Estimates for ideal, clean interfaces

| compound | theory | remark | result |
|---|---|---|---|
| Ti5Al2C3(0001) on an YSi(001) substrate | ML-r2SCAN+rVV10 | - | work of separation (WoS) 2.71 J/m2 |
| LuIr2(111) on a Mo2GaC(0001) substrate | ML-r2SCAN+rVV10 | - | work of separation (WoS) 5.52 J/m2 |
| YPtSb(100) on a PdS(001) substrate | ML-r2SCAN+rVV10 | - | work of separation (WoS) 2.03 J/m2 |
| TaNi3(010) on a Mo3Ga(110) substrate | ML-r2SCAN+rVV10 | - | work of separation (WoS) 5.56 J/m2 |
| Pd3Sn(100) on a Fe3O4(100) substrate | ML-r2SCAN+rVV10 | - | work of separation (WoS) 2.16 J/m2 |
| Ti2C(111) on an Al(111) substrate | ML-r2SCAN+rVV10 | - | work of separation (WoS) 3.71 J/m2 |
| C2 Ni5Ge3(100) on Pm-3m Sc3InN(110) | ML-r2SCAN+rVV10 | - | work of separation (WoS) 3 J/m2 |
| LaCuO3(10-14) on a MoSi2(001) substrate | ML-r2SCAN+rVV10 | - | work of separation (WoS) 3.39 J/m2 |
| P42/mnm MgF2(110) on P3m1 CuScS2(11-20) | ML-r2SCAN+rVV10 | - | work of separation (WoS) 1.06 J/m2 |
| HfH2(101) on a Ti2AlC(0001) substrate | ML-r2SCAN+rVV10 | - | work of separation (WoS) 3.34 J/m2 |
| RhSi(111) on a CuTe(001) substrate | ML-r2SCAN+rVV10 | - | work of separation (WoS) 1.3 J/m2 |
| NiSi2(110) on a SnO2(100) substrate | ML-r2SCAN+rVV10 | this method failed a lab check: work of separation | work of separation (WoS) 1.72 J/m2 |
| ThIr5(10-10) on an α-W(111) substrate | ML-r2SCAN+rVV10 | - | work of separation (WoS) 5.39 J/m2 |
| Pm-3m LuPd(100) on P-3m1 CaMg2Sb2(0001) | ML-r2SCAN+rVV10 | this method failed a lab check: work of separation | work of separation (WoS) 1.47 J/m2 |
| IrSi(010) on a V3B2(110) substrate | ML-r2SCAN+rVV10 | - | work of separation (WoS) 4.93 J/m2 |
| DyH2(111) on a Mg(0001) substrate | ML-r2SCAN+rVV10 | - | work of separation (WoS) 1.07 J/m2 |
| HoTl(111) on a Na2PtO2(011) substrate | ML-r2SCAN+rVV10 | this method failed a lab check: work of separation | work of separation (WoS) 1.3 J/m2 |
| I4/mcm W2B(101) on Fm-3m KCl(100) | ML-r2SCAN+rVV10 | this method failed a lab check: work of separation | work of separation (WoS) 0.54 J/m2 |
| film of In(101) on α-silicon nitride-type Si3N4(10−10) | ML-r2SCAN+rVV10 | this method failed its lab check | interfacial cleavage energy 1.52 J/m2 |
| film of Mo(110) on PdCoO2(01−12) | ML-r2SCAN+rVV10 | this method has passed no lab check, and failed one on pairs that react | interfacial cleavage energy 3.61 J/m2 |
| Ir2P(110) on a SrTl(111) substrate | ML-r2SCAN+rVV10 | - | work of separation (WoS) 2.42 J/m2 |
| V3Ge(110) on an InSb(110) substrate | ML-r2SCAN+rVV10 | this method failed a lab check: work of separation | work of separation (WoS) 2.93 J/m2 |
| HfSi2(001) on a CaAg(001) substrate | ML-r2SCAN+rVV10 | - | work of separation (WoS) 1.79 J/m2 |
| trigonal GeO2(10-11) on a Sr4P2O(001) substrate | ML-r2SCAN+rVV10 | - | work of separation (WoS) 1.85 J/m2 |
| Pm-3m YZn(111) on P6/mmm AlB2(0001) | ML-r2SCAN+rVV10 | - | work of separation (WoS) 3.49 J/m2 |
| cubic La(111) on a LiNbO2(0001) substrate | ML-r2SCAN+rVV10 | this method failed a lab check: work of separation | work of separation (WoS) 0.83 J/m2 |
| Cu3Ge(100) on a NiGe(001) substrate | ML-r2SCAN+rVV10 | - | work of separation (WoS) 2.3 J/m2 |
| Fm-3m Ir(100) on P-3m1 MgI2(0001) | ML-r2SCAN+rVV10 | this method failed a lab check: work of separation | work of separation (WoS) 0.46 J/m2 |
| P-43n Ag3PO4(110) on Pnma SrZrO3(001) | ML-r2SCAN+rVV10 | - | work of separation (WoS) 1.5 J/m2 |
| ScAl3(110) on a Mg2Sn(110) substrate | ML-r2SCAN+rVV10 | this method failed a lab check: work of separation | work of separation (WoS) 1.41 J/m2 |
| P63/mmc NiAs(10-10) on R-3m PtCoO2(01-12) | ML-r2SCAN+rVV10 | - | work of separation (WoS) 1.38 J/m2 |
| Fm-3m AgBr(110) on Fd-3m ZnAl2S4(110) | ML-r2SCAN+rVV10 | - | work of separation (WoS) 0.68 J/m2 |